* CuLiNa2Te2 (No. 72): ML-HSE high-frequency dielectric constant 5.7
* TiScP (No. 62), (210) surface: ML-r²SCAN surface formation energy 1.6 J/m^2